Estimated by a model fitted to DFT

At the surrogate r2SCAN level, the +3 state of mobile interstitial La in LiTaO3 (rhombohedral) shows a migration barrier of 2.79 eV.
At the ML-r2SCAN level, Fe_i [0] in In2O3 (bixbyite) shows an activation energy for migration of 0.82 eV.
According to estimated r2SCAN, interstitial B atoms with charge +1 in AlN in P63mc (wurtzite) has a kinetic barrier to long-range diffusion of 1.28 eV.
According to estimated r2SCAN, interstitially diffusing Br carrying total charge -1 in AlAs in F-43m (zinc-blende) has a migration energy of 1.15 eV.
At the estimated HSE06 level, S atom at an interstitial site carrying total charge 0 in YOF in R-3m (rhombohedral) shows an energy barrier for diffusion (excluding formation) of 1.12 eV.
At the ML-predicted r2SCAN level, the Cl_O-V_O pair with charge +3 in Sc2O3 (bixbyite) shows a kinetic barrier to long-range diffusion of 1.83 eV.
According to ML-r2SCAN, the interstitial Cr atom in charge state +3 in ZrO2 in P42/nmc (tetragonal) has an activation energy for migration of 2.4 eV.
According to ML-predicted r2SCAN, Lu_Ga–V_Ga pair in charge state -3 in GaP in F-43m (zinc-blende) has a migration barrier of 2.27 eV.
At the estimated r2SCAN level, the +3 state of Ga_i in Si3N4 (β-phase) shows a migration barrier of 0.11 eV.
According to ML-estimated r2SCAN, Te substituting O and migrating via a O vacancy carrying total charge 0 in θ-Al2O3 has a migration barrier of 4.35 eV.
At the ML-predicted HSE06 level, vacancy-assisted Ga on C sites (with V_C) [0] in C in Fd-3m (diamond-cubic) shows a diffusion barrier of 8.96 eV.
At the ML-estimated r2SCAN level, Sn(i) [+1] in zinc-blende GaAs shows a migration enthalpy of 1.01 eV.
According to ML-r2SCAN, the F interstitial in charge state +1 in α-quartz SiO2 has a long-range migration barrier of 1.22 eV.
According to ML-estimated r2SCAN, interstitial Br diffusion in GaSb in F-43m (zinc-blende, charge -1) has a rate-limiting migration barrier of 1.12 eV.
According to estimated r2SCAN, Ni_int(0) in LaAlO3 in R-3c (rhombohedral) has a hopping barrier for long-range diffusion of 1.22 eV.
According to ML-predicted r2SCAN, the +4 state of interstitial Zr in ZnTe (zinc-blende) has a migration energy of 1.71 eV.